amorphous Ge42Se48Te10; ML-r2SCAN with HSE06's shift (remark: a learned potential made the glass; this method failed a lab check); estimated Tauc gap: 1.0 eV
amorphous Si₀.₃₈Ti₀.₃₅Al₀.₂₃W₀.₀₄O₁.₉₂₅; ML-r2SCAN with HSE06's shift (remark: a learned potential made the glass; this method failed a lab check); estimated Tauc gap: 4.4 eV
amorphous Ga₀.₁₄Ge₀.₀₅Si₀.₂Se₀.₆₁; ML-r2SCAN with HSE06's shift (remark: a learned potential made the glass; this method failed a lab check); estimated Tauc gap: 2.0 eV
amorphous Ta96Nb4 oxide; ML-r2SCAN with HSE06's shift (remark: a learned potential made the glass; this method failed a lab check); estimated Tauc gap: 4.6 eV
amorphous Ta₀.₆₃Si₀.₂Bi₀.₁₇O₂.₂₃; ML-r2SCAN with HSE06's shift (remark: a learned potential made the glass; this method failed a lab check); estimated Tauc gap: 4.6 eV
amorphous silicon hafnium zirconium oxynitride (Hf/(Si+Hf+Zr) = 0.28, Zr/(Si+Hf+Zr) = 0.19, N/(N+O) = 0.47); ML-r2SCAN with HSE06's shift (remark: a learned potential made the glass; this method failed a lab check); estimated Tauc gap: 3.7 eV
amorphous hafnium yttrium aluminum lanthanum oxynitride (Y/(Hf+Y+Al+La) = 0.28, Al/(Hf+Y+Al+La) = 0.12, La/(Hf+Y+Al+La) = 0.11, N/(N+O) = 0.5); ML-r2SCAN with HSE06's shift (remark: a learned potential made the glass; this method failed a lab check); estimated Tauc gap: 3.3 eV
amorphous Hf₀.₄₇Ta₀.₃Nb₀.₂₃O₂.₂₆₅; ML-r2SCAN with HSE06's shift (remark: a learned potential made the glass; this method failed a lab check); estimated Tauc gap: 4.4 eV
amorphous Al30Ta29P24Si17 oxide; ML-r2SCAN with HSE06's shift (remark: a learned potential made the glass; this method failed a lab check); estimated Tauc gap: 5.1 eV
amorphous hafnium potassium oxynitride (K/(Hf+K) = 0.23, N/(N+O) = 0.05); ML-r2SCAN with HSE06's shift (remark: a learned potential made the glass; this method failed a lab check); estimated Tauc gap: 4.7 eV
amorphous Al63Si30Zr7 oxide; ML-r2SCAN with HSE06's shift (remark: a learned potential made the glass; this method failed a lab check); estimated Tauc gap: 5.8 eV
amorphous Al₀.₅₃Si₀.₃₄Ti₀.₁₃O₁.₇₃₅; ML-r2SCAN with HSE06's shift (remark: a learned potential made the glass; this method failed a lab check); estimated Tauc gap: 4.4 eV
amorphous B₀.₄₄Al₀.₄₄Zr₀.₁₂O₁.₅₆; ML-r2SCAN with HSE06's shift (remark: a learned potential made the glass; this method failed a lab check); estimated Tauc gap: 5.7 eV
amorphous silicon lanthanum oxynitride (La/(Si+La) = 0.27, N/(N+O) = 0.18); ML-r2SCAN with HSE06's shift (remark: a learned potential made the glass; this method failed a lab check); estimated Tauc gap: 5.4 eV
amorphous Si74La22Ba4 oxide; ML-r2SCAN with HSE06's shift (remark: a learned potential made the glass; this method failed a lab check); estimated Tauc gap: 6.5 eV
amorphous Si₀.₆₉Zn₀.₁₅Al₀.₁La₀.₀₆O₁.₇₇; ML-r2SCAN with HSE06's shift (remark: a learned potential made the glass; this method failed a lab check); estimated Tauc gap: 6.1 eV
amorphous Al₀.₄₁Hf₀.₃₇Ba₀.₂₂O₁.₅₇₅; ML-r2SCAN with HSE06's shift (remark: a learned potential made the glass; this method failed a lab check); estimated Tauc gap: 5.7 eV
amorphous Ge₀.₆₆Hf₀.₁₈Al₀.₁₆O₁.₉₂; ML-r2SCAN with HSE06's shift (remark: a learned potential made the glass; this method failed a lab check); estimated Tauc gap: 4.8 eV
amorphous Zn oxynitride with 27% N; ML-r2SCAN with HSE06's shift (remark: a learned potential made the glass; this method failed a lab check); estimated Tauc gap: 1.9 eV
amorphous B44Si42P14 oxide; ML-r2SCAN with HSE06's shift (remark: a learned potential made the glass; this method failed a lab check); estimated Tauc gap: 8.0 eV
amorphous Nb₀.₄₅Zr₀.₄₂Hf₀.₁₃O₂.₂₂₅; ML-r2SCAN with HSE06's shift (remark: a learned potential made the glass; this method failed a lab check); estimated Tauc gap: 4.3 eV
amorphous Nb₀.₅₁Pb₀.₂₃Te₀.₂₂Si₀.₀₄O₂.₀₂₅; ML-r2SCAN with HSE06's shift (remark: a learned potential made the glass; this method failed a lab check); estimated Tauc gap: 3.9 eV
amorphous P53H47 oxide; ML-r2SCAN with HSE06's shift (remark: a learned potential made the glass; this method failed a lab check); estimated Tauc gap: 7.3 eV
amorphous Co68Al20Sn12 oxide; ML-r2SCAN with HSE06's shift (remark: a learned potential made the glass; this method failed a lab check); estimated Tauc gap: 3.7 eV